Surrogate-model predictions

Calculations on orthorhombic Pd₂B(010) on rutile RuO₂(100) with ML-r2SCAN+rVV10 yield an ideal work of separation of 3.52 J m⁻².

Calculations on Pt₃Sn(111) on top of rock salt-type TaC(001) with ML-r2SCAN+rVV10 (remark: this method has passed no lab check, and failed one on pairs that react) yield an ideal work of separation of 2.52 J m⁻².

With ML-r2SCAN+rVV10, we obtain for cubic ScN(100) on cubic LiCl(100) an ideal work of separation of 0.39 J m⁻².

Calculations on AuCu3-type TmIn₃(110) on cubic BP(110) with ML-r2SCAN+rVV10 (remark: this method failed a lab check: work of separation) yield an ideal work of separation of 2.14 J m⁻².

Calculations on tetragonal Sn(101) on rhombohedral Sr₂NI(0001) with ML-r2SCAN+rVV10 (remark: this method failed a lab check: work of separation) yield an ideal work of separation of 0.23 J m⁻².

With ML-r2SCAN+rVV10, we obtain for cubic AgBr(110) on cubic HfPdSn(110) an ideal work of separation of 1.57 J m⁻².

With ML-r2SCAN+rVV10, we obtain for cubic TaIr₃(100) on cubic TaC(100) an ideal work of separation of 3.85 J m⁻².

With ML-r2SCAN+rVV10, we obtain for cubic CoSi₂(111) on tetragonal CuGaSe₂(101) (remark: this method failed a lab check: work of separation) an ideal work of separation of 1.32 J m⁻².

Calculations on cubic Tl₂PtCl₆(111) on orthorhombic Ca₂SnO₄(010) with ML-r2SCAN+rVV10 yield an ideal work of separation of 0.88 J m⁻².

Calculations on C15 MgCu₂(100) on cubic Cs₂PtCl₆(100) with ML-r2SCAN+rVV10 (remark: this method failed a lab check: work of separation) yield an ideal work of separation of 0.3 J m⁻².

With ML-r2SCAN+rVV10, we obtain for rhombohedral Ba₂NF(10-14) on orthorhombic LaInO₃(001) an ideal work of separation of 1.01 J m⁻².

With ML-r2SCAN+rVV10, we obtain for Fm-3m KBr(100) on P-421m BaS3(001) an ideal work of separation of 0.21 J m⁻².

Calculations on Au(001) on top of ZrO₂(101) (tetragonal zirconia type) with ML-r2SCAN+rVV10 (remark: this method failed a lab check: a work of adhesion's change between two substrates) yield an ideal work of separation of 0.73 J m⁻².

With ML-r2SCAN+rVV10, we obtain for cubic ZrRh₃(110) on orthorhombic YFeO₃(001) (remark: this method failed a lab check: work of separation) an ideal work of separation of 2.73 J m⁻².

With ML-r2SCAN+rVV10, we obtain for I41md NbP(001) on P-421m AgYTe2(001) (remark: this method failed a lab check: work of separation) an ideal work of separation of 1.79 J m⁻².

With ML-r2SCAN+rVV10, we obtain for cubic ZrRh₃(111) on cubic NaCl(110) (remark: this method failed a lab check: work of separation) an ideal work of separation of 0.83 J m⁻².